# Surrogate-model predictions for possibly hypothetical materials (not simulated directly)

Calculations on P6/mmm LaZn5(11-21) on P21/c SrBiO3(010), fit 2 with ML-r2SCAN+rVV10 with HSE06 band edges (remark: this method failed a lab check) yield a φ$_{Bn}$ of -0.11 eV.

With ML-r2SCAN+rVV10 with HSE06 band edges, we obtain for a tetragonal FePd (100) contact to t-ZrO$_{2}$ (001) (remark: this method failed a lab check) a φ$_{Bn}$ of 1.02 eV.

With ML-r2SCAN+rVV10 with HSE06 band edges, we obtain for an orthorhombic Zr$_{3}$AlN (001) contact to high-temperature BaSiO$_{3}$ (001) (remark: this method failed a lab check) a φ$_{Bn}$ of 0.95 eV.

Calculations on I4/mmm WSi2(001) on Fd-3m Gd2Ti2O7(100) with ML-r2SCAN+rVV10 with HSE06 band edges (remark: this method failed a lab check; 4f levels left out) yield a φ$_{Bn}$ of 0.63 eV.

With ML-r2SCAN+rVV10 with HSE06 band edges, we obtain for an orthorhombic Ir$_{2}$Si (001) contact to cubic BaSnO$_{3}$ (110) (remark: this method failed a lab check) a φ$_{Bn}$ of -0.38 eV.

With ML-r2SCAN+rVV10 with HSE06 band edges, we obtain for Fm-3m Al(111) on P21/m In6S7(100) (remark: this method failed a lab check) a φ$_{Bn}$ of 0.21 eV.

With ML-r2SCAN+rVV10 with HSE06 band edges, we obtain for an orthorhombic CoB (001) contact to cubic CaTiO$_{3}$ (110) (remark: this method failed a lab check) a φ$_{Bn}$ of 0.31 eV.

With ML-r2SCAN+rVV10 with HSE06 band edges, we obtain for a tetragonal ZrSiSe (001) contact to cuprite Cu$_{2}$O (110) (remark: this method failed a lab check) a φ$_{Bn}$ of 1.28 eV.

Calculations on a hexagonal Tb (0001) contact to tetragonal CuGaTe$_{2}$ (103) with ML-r2SCAN+rVV10 with HSE06 band edges (remark: this method failed a lab check; 4f levels left out) yield a φ$_{Bn}$ of 0.60 eV.

With ML-r2SCAN+rVV10 with HSE06 band edges, we obtain for a tetragonal CuAl$_{2}$ (101) contact to trigonal Ge$_{2}$As$_{2}$Te$_{5}$ (0001) (remark: this method failed a lab check) a φ$_{Bn}$ of 0.01 eV.

With ML-r2SCAN+rVV10 with HSE06 band edges, we obtain for a cubic TiIr$_{3}$ (110) contact to rhombohedral MgTiO$_{3}$ (01-12) (remark: this method failed a lab check) a φ$_{Bn}$ of 1.48 eV.

Calculations on a cubic ScS (100) contact to tetragonal TmOI (001) with ML-r2SCAN+rVV10 with HSE06 band edges (remark: this method failed a lab check; 4f levels left out) yield a φ$_{Bn}$ of 0.33 eV.

With ML-r2SCAN+rVV10 with HSE06 band edges, we obtain for a tetragonal Hf$_{5}$Te$_{4}$ (110) contact to cubic LuNiSb (110) (remark: this method failed a lab check) a φ$_{Bn}$ of 0.30 eV.

Calculations on Pm-3n Nb3Pt(110) on I4/m Ga2Te5(101) with ML-r2SCAN+rVV10 with HSE06 band edges (remark: this method failed a lab check) yield a φ$_{Bn}$ of 0.73 eV.

Calculations on I41md TaP(001) on Pnma CaSnO3(010) with ML-r2SCAN+rVV10 with HSE06 band edges (remark: this method failed a lab check) yield a φ$_{Bn}$ of 0.47 eV.

Calculations on an A15 W (100) contact to trigonal CaI$_{2}$ (0001) with ML-r2SCAN+rVV10 with HSE06 band edges (remark: this method failed a lab check) yield a φ$_{Bn}$ of 1.22 eV.

Calculations on a cubic ThN (111) contact to trigonal SrMg$_{2}$As$_{2}$ (0001) with ML-r2SCAN+rVV10 with HSE06 band edges (remark: this method failed a lab check) yield a φ$_{Bn}$ of 0.34 eV.

Calculations on Fm-3m TiC(100) on P63mc AlN(0001)A, fit 2 with ML-r2SCAN+rVV10 with HSE06 band edges (remark: this method failed a lab check) yield a φ$_{Bn}$ of 2.92 eV.

With ML-r2SCAN+rVV10 with HSE06 band edges, we obtain for P4/mcc TaTe4(100) on Pnma Ca3AsN(100), fit 4 (remark: this method failed a lab check) a φ$_{Bn}$ of 1.54 eV.

Calculations on a face-centered cubic Pd (100) contact to zinc-blende BN (110) with ML-r2SCAN+rVV10 with HSE06 band edges (remark: this method failed a lab check) yield a φ$_{Bn}$ of 3.14 eV.

With ML-r2SCAN+rVV10 with HSE06 band edges, we obtain for a cubic MgAg (110) contact to cubic MgSe (100) (remark: this method failed a lab check) a φ$_{Bn}$ of 0.53 eV.

With ML-r2SCAN+rVV10 with HSE06 band edges, we obtain for P6/mmm TaB2(0001) on Pm-3m Sr3BiN(110) (remark: this method failed a lab check) a φ$_{Bn}$ of 0.83 eV.

With ML-r2SCAN+rVV10 with HSE06 band edges, we obtain for a monoclinic Ni$_{5}$Ge$_{3}$ (001) contact to cubic LaAlO$_{3}$ (110) (remark: this method failed a lab check) a φ$_{Bn}$ of 1.24 eV.

With ML-r2SCAN+rVV10 with HSE06 band edges, we obtain for P4/mmm TiAl(001) on P42/mnm ZnF2(100) (remark: this method failed a lab check) a φ$_{Bn}$ of 0.96 eV.

Calculations on a cubic TiN (100) contact to rhombohedral RbNdO$_{2}$ (0001) with ML-r2SCAN+rVV10 with HSE06 band edges (remark: this method failed a lab check; 4f levels left out) yield a φ$_{Bn}$ of 4.14 eV.

Calculations on a full-Heusler Co$_{2}$FeAl (111) contact to hexagonal MoS$_{2}$ (0001) with ML-r2SCAN+rVV10 with HSE06 band edges (remark: this method failed a lab check) yield a φ$_{Bn}$ of 0.59 eV.

Calculations on a hexagonal YSi$_{2}$ (10-11) contact to orthorhombic CaNb$_{2}$O$_{4}$ (010) with ML-r2SCAN+rVV10 with HSE06 band edges (remark: this method failed a lab check) yield a φ$_{Bn}$ of 2.04 eV.

Calculations on a hexagonal MoC (10-10) contact to rhombohedral RbTmO$_{2}$ (10-14), coincidence cell 3 with ML-r2SCAN+rVV10 with HSE06 band edges (remark: this method failed a lab check; 4f levels left out) yield a φ$_{Bn}$ of 2.66 eV.

With ML-r2SCAN+rVV10 with HSE06 band edges, we obtain for a Cu3Au-type NbIr$_{3}$ (111) contact to tetragonal Sr$_{2}$TiO$_{4}$ (001) (remark: this method failed a lab check) a φ$_{Bn}$ of 0.09 eV.

With ML-r2SCAN+rVV10 with HSE06 band edges, we obtain for a face-centered cubic Pt (111) contact to rhombohedral NaYS$_{2}$ (10-14) (remark: this method failed a lab check) a φ$_{Bn}$ of 1.24 eV.

Calculations on P63/mmc NiSb(10-10) on Pbca PdS2(001) with ML-r2SCAN+rVV10 with HSE06 band edges (remark: this method failed a lab check) yield a φ$_{Bn}$ of 0.38 eV.

Calculations on a hexagonal TaB$_{2}$ (10-11) contact to MoSi2-type OsAl$_{2}$ (001) with ML-r2SCAN+rVV10 with HSE06 band edges (remark: this method failed a lab check) yield a φ$_{Bn}$ of 0.39 eV.